Rough figures, taken from calculations and perturbed at random.

The entry for a scandium–scandium defect pair (Sc_Mg–Sc_Mg) in magnesium oxide MgO records the approximate HSE06 binding energy (positive if they attract) (Fermi level at the conduction band's bottom) as about 0.8 eV.
According to approximate r2SCAN, the segregation energy (from the interior of AlN) for substitutional C on the N site at the AlN/GaN(0001) interface (2.85×10¹⁴ per cm²) equals about -1.2 eV.
According to approximate r2SCAN, the upper bound on the migration barrier (in all three dimensions) for diffusion of interstitial copper in gallium nitride GaN (+1 charge state) equals 1.0 eV.
Q: What is the approximate HSE06 binding energy (positive if they attract) (C_S(-1) + v_W(-1) → C_S–v_W(-2)) for C on S's site next to a vacancy of W in 2H-WS2 (P63/mmc)? A: about 0.80 eV.
Approximate HSE06 | substitutional Te on Ge or Si sites at the Si/Si₀.₇₅Ge₀.₂₅(001) heterointerface (1.66×10¹⁴ per cm²) (remark: the alloy is an ordered stand-in) | segregation energy (from the interior of Si0.75Ge0.25) | about -0.1 eV
